Neural-network predictions:

ML-r²SCAN+rVV10 run on CsLaSiTe4 (space group P3m1), calculated at 300 K finished: median phonon mean free path for heat conduction = 11 nm
ML-r²SCAN+rVV10 run on In3AlSb2As2 (space group Pm), at 300 K finished: median phonon mean free path for heat conduction = 217 nm
ML-r²SCAN run on BaMg3Ti4In4O18 (space group Cc), at 300 K finished: median phonon mean free path for heat conduction = 53 nm
ML-r²SCAN run on Mg4Al6O13 (space group I-43m), calculated at 300 K finished: median phonon mean free path for heat conduction = 103 nm
ML-r²SCAN+rVV10 run on CdAu2GeSe3S (space group P1), calculated at 300 K finished: median phonon mean free path for heat conduction = 24 nm
ML-r²SCAN run on Sn4WSiO9 (space group I-4), calculated at 300 K finished: median phonon mean free path for heat conduction = 11 nm
ML-r²SCAN+rVV10 run on Ba3ScPS7 (space group Pnma), calculated at 300 K finished: median phonon mean free path for heat conduction = 17 nm
ML-r²SCAN+rVV10 run on NaF (space group P63mc), at 300 K finished: median phonon mean free path for heat conduction = 12 nm
ML-r²SCAN run on YAlO2S (space group P4mm), calculated at 300 K finished: median phonon mean free path for heat conduction = 69 nm
ML-r²SCAN run on SrMgO2 (space group R-3m), calculated at 300 K finished: median phonon mean free path for heat conduction = 11 nm
ML-r²SCAN+rVV10 run on MnHfSe3 (space group P21/m), calculated at 300 K finished: median phonon mean free path for heat conduction = 23 nm
ML-r²SCAN+U+rVV10 run on ZnMnCl6 (space group P-31m), calculated at 300 K finished: median phonon mean free path for heat conduction = 19 nm
ML-r²SCAN run on Li2SrSi2O6 (space group Fdd2), calculated at 300 K finished: median phonon mean free path for heat conduction = 27 nm
ML-r²SCAN+U run on Cu9NiGePtW3O21 (space group P3m1), at 300 K finished: median phonon mean free path for heat conduction = 21 nm
ML-r²SCAN run on SrMgIn2O5 (space group Cmcm), calculated at 300 K finished: median phonon mean free path for heat conduction = 20 nm
ML-r²SCAN+rVV10 run on Sr2Ca4Mg3Sb3As3 (space group P2), calculated at 300 K finished: median phonon mean free path for heat conduction = 28 nm
ML-r²SCAN+U run on SnCr2O5 (space group Cmcm), at 300 K finished: median phonon mean free path for heat conduction = 129 nm
ML-r²SCAN run on Ta7In2P7O38 (space group R-3m), calculated at 300 K finished: median phonon mean free path for heat conduction = 7 nm
ML-r²SCAN run on DyAlO3 (space group R3), calculated at 300 K finished: median phonon mean free path for heat conduction = 54 nm
ML-r²SCAN+rVV10 run on In2SnTe (space group I-42d), at 300 K finished: median phonon mean free path for heat conduction = 109 nm
ML-r²SCAN run on CaMgV2Te2O12 (space group Imm2), calculated at 300 K finished: median phonon mean free path for heat conduction = 17 nm
ML-r²SCAN run on SrMgOS (space group Cmc21), calculated at 300 K finished: median phonon mean free path for heat conduction = 33 nm
ML-r²SCAN run on Fr2ThF7 (space group C2/c), calculated at 300 K finished: median phonon mean free path for heat conduction = 7 nm
ML-r²SCAN+rVV10 run on Hg3AsS4F (space group P63mc), at 300 K finished: median phonon mean free path for heat conduction = 15 nm
ML-r²SCAN run on CaScGa2Ag3O10 (space group P-1), at 300 K finished: median phonon mean free path for heat conduction = 31 nm
ML-r²SCAN+rVV10 run on Ca3TaAs3O (space group Pnma), calculated at 300 K finished: median phonon mean free path for heat conduction = 36 nm
ML-r²SCAN run on ScIn(BO3)2 (space group R-3), calculated at 300 K finished: median phonon mean free path for heat conduction = 54 nm
ML-r²SCAN+rVV10 run on BeGeOF2 (space group C2/m), calculated at 300 K finished: median phonon mean free path for heat conduction = 17 nm
ML-r²SCAN+rVV10 run on K2WSe4 (space group Pnma), calculated at 300 K finished: median phonon mean free path for heat conduction = 5 nm
ML-r²SCAN run on Na3Sr2PaS6 (space group C2/m), calculated at 300 K finished: median phonon mean free path for heat conduction = 25 nm
ML-r²SCAN+U run on Mn2Ga2O7 (space group Fd-3m), calculated at 300 K finished: median phonon mean free path for heat conduction = 14 nm
ML-r²SCAN run on Ga6Cu6Si2Se7S9 (space group C2), calculated at 300 K finished: median phonon mean free path for heat conduction = 174 nm